Crystal; Method; Remark; Static dielectric constant
amorphous P82Bi18 oxide; ML-DFT (r2SCAN); a learned potential made the glass; 8.2
amorphous Ge14Nb24Se51Te11; ML-DFT (r2SCAN); a learned potential made the glass; 15.1
Hf0.77La0.14Si0.09Ox glass; ML-DFT (r2SCAN); a learned potential made the glass; 18.3
silicon aluminum oxynitride glass (Si0.65Al0.35O1.491N0.223); ML-DFT (r2SCAN); a learned potential made the glass; 5.67
amorphous Zn58N21Ga13Ge8 oxide; ML-DFT (r2SCAN); a learned potential made the glass; 11.6
Nb0.64Ge0.27Si0.09Ox glass; ML-DFT (r2SCAN); a learned potential made the glass; 13.8
amorphous Ti71Si29 oxynitride with 22% N; ML-DFT (r2SCAN); a learned potential made the glass; 19.8
Se0.78Si0.15Sb0.07 glass; ML-DFT (r2SCAN); a learned potential made the glass; 8.7